ML estimates for possibly hypothetical materials

ML-r²SCAN with HSE06 band edges run on silver zinc phosphate (space group P2₁/c), nitrogen incorporated on the oxygen sublattice (remark: further charges may be stable) finished: (0/-) defect level above the top of the valence band = 2.05 eV